Estimates from a network trained on simulations for possibly hypothetical materials (not calculations):

MnCu3SiAs3O10 [#148]; ML-r²SCAN+U; vibrational Helmholtz free energy at 200 K: 53.3 meV atom⁻¹
Ir5RhAl6 [#65]; ML-DFT (r2SCAN); bulk-to-shear modulus ratio: 1.99
Ba4CoTaS8 [#65]; ML-r²SCAN+U; universal elastic anisotropy (AU): 0.41
Sr6At(CN2)2N3 [#18]; ML-DFT (r2SCAN); effective mass of holes in the c direction: 7.8 m0
Ni4Sn3 [#139]; ML-DFT (r2SCAN); Re εr at 633 nm wavelength: -4.3
C9H8N4Mo [#2]; ML-r²SCAN+rVV10; energy offset of the second conduction band from the first: 0.09 eV
Tl2AgMnBr6 [#160]; ML-r²SCAN+U+rVV10; total solar absorptance of an opaque surface: 81.1 %
AgAuF4 [#140]; ML-DFT (r2SCAN); hole Fröhlich parameter αh: 3.7
Mn6Al5Au6 [I4/mmm]; ML-r²SCAN+rVV10; D(EF): 0.366 per eV per atom
Pd2ZnAl3 [#123]; ML-DFT (r2SCAN); interband ε2 at 1.5 eV: 36.3
NbPd4Cu [Pmmm]; ML-DFT (r2SCAN); daylight transmittance of a 10 nm film: 14.1 %
ordered Sr0.5Ba0.5CuGe [#164]; ML-DFT (r2SCAN); Re εr at 633 nm wavelength: -6.4
Li6ZrWS8 [P-1]; ML-DFT (r2SCAN); refractive index (RI): 2.53
SrPd3AuGe [#157]; ML-DFT (r2SCAN); CIELAB lightness L*: 78.4
Pd5N3 [#63]; ML-DFT (r2SCAN); E_coh: 4.11 eV/atom
ReVCu2 [#123]; ML-DFT (r2SCAN); Curie-Weiss temperature θCW: 38 K